Learned estimates of DFT results for materials that may not exist (not first-principles results).

We ran ML-DFT-r2SCAN on triclinic BiAgBrF3 [P-1] and found that its hole mass is 4.2 m0.
We ran an ML model of a dielectric-dependent hybrid + spin-orbit coupling on Sr0.5Pb0.5Sn0.75Ti0.25O3/BaTiO3 on BiScO3(001) (remark: this method failed a lab check) and found that its CBO (BaTiO3 − Sr0.5Pb0.5Sn0.75Ti0.25O3) is -1.19 eV.
We ran ML-DFT-r2SCAN on tetragonal BiRh23Nb8(100) [P4/mmm] and found that its energy of adsorption of NH3 (r²SCAN meta-GGA) is -1.20 eV.
We ran ML-r2SCAN+rVV10 on monoclinic Sb3Se4(100) [C2/m] and found that its work function is 4.45 eV.